Surrogate-model predictions

monoclinic YTaO₄(010)/tetragonal BaMoO₄(101) interface
functional: estimated r2SCAN+rVV10
work of separation: 0.72 J/m²

cubic Ag₂O(110)/cubic Ag₂MoO₄(111) interface
functional: estimated r2SCAN+rVV10
work of separation: 1.01 J/m²

cubic TiN(100)/tetragonal YB₄(100) interface
functional: estimated r2SCAN+rVV10
work of separation: 1.5 J/m²

Fm-3m NiSi2(110) on P63/mmc Os(10-11)
functional: estimated r2SCAN+rVV10
work of separation: 4.55 J/m²

monoclinic TaSe₃(001)/monoclinic HgCdO₂(111̄) interface
functional: estimated r2SCAN+rVV10
remark: this method failed a lab check: work of separation
work of separation: 0.61 J/m²

face-centered cubic Al(111)/cubic Cs₂PtCl₆(110) interface
functional: estimated r2SCAN+rVV10
remark: this method failed a lab check: work of separation
work of separation: 0.38 J/m²

hexagonal Ti(101̄1)/rhombohedral ZnTiO₃(0001) interface
functional: estimated r2SCAN+rVV10
remark: this method failed a lab check: work of separation
work of separation: 2.81 J/m²

Au(001)/Y₂SiO₅(001)
functional: estimated r2SCAN+rVV10
remark: this method failed a lab check: a work of adhesion's change between two substrates
work of separation: 0.9 J/m²

marcasite-type NiSb₂(101)/tetragonal PdS(101) interface
functional: estimated r2SCAN+rVV10
remark: this method failed a lab check: work of separation
work of separation: 1.14 J/m²

cubic perovskite RbCaF₃(100)/cubic NaF(100) interface
functional: estimated r2SCAN+rVV10
work of separation: 0.84 J/m²

body-centered cubic V(100)/orthorhombic ScGe(001) interface
functional: estimated r2SCAN+rVV10
work of separation: 3.03 J/m²

Pd(111)/rutile-structured GeO₂(100)
functional: estimated r2SCAN+rVV10
remark: this method failed a lab check: a work of adhesion's change between two substrates
work of separation: 0.73 J/m²

cubic HoTe(100)/monoclinic TiO(201̄) interface
functional: estimated r2SCAN+rVV10
work of separation: 1.42 J/m²

face-centered cubic Al(110)/cuprite Cu₂O(110) interface
functional: estimated r2SCAN+rVV10
remark: this method failed a lab check: work of separation
work of separation: 2.55 J/m²

cubic TiC(100)/trigonal CaIr₂P₂(101̄0) interface
functional: estimated r2SCAN+rVV10
remark: this method failed a lab check: work of separation
work of separation: 1.71 J/m²

cubic Laves phase PrMg₂(100)/tetragonal Ba₃TiS₅(001) interface
functional: estimated r2SCAN+rVV10
remark: this method failed a lab check: work of separation
work of separation: 1.05 J/m²

cubic RhSi(111)/cubic BaF₂(111) interface
functional: estimated r2SCAN+rVV10
remark: this method failed a lab check: work of separation
work of separation: 0.55 J/m²

cubic GaAs(110)/rhombohedral NaRhO₂(0001) interface
functional: estimated r2SCAN+rVV10
work of separation: 0.58 J/m²

face-centered cubic Pd(100)/cubic TiC(100) interface
functional: estimated r2SCAN+rVV10
work of separation: 3.03 J/m²

hexagonal HfB₂(101̄1)/cubic HgF₂(110) interface
functional: estimated r2SCAN+rVV10
remark: this method failed a lab check: work of separation
work of separation: 3.46 J/m²

cubic GaN(110)/cubic C(111) interface
functional: estimated r2SCAN+rVV10
work of separation: 4.23 J/m²

face-centered cubic Rh(111)/cubic PbTiO₃(110) interface
functional: estimated r2SCAN+rVV10
remark: this method failed a lab check: work of separation
work of separation: 1.58 J/m²

NiAl(110) on PdSi(011) (MnP structure)
functional: estimated r2SCAN+rVV10
remark: this method has passed no lab check, and failed one on pairs that react
work of separation: 2.49 J/m²

hexagonal Ta₄AlC₃(0001)/B2 NdCd(111) interface
functional: estimated r2SCAN+rVV10
work of separation: 3.14 J/m²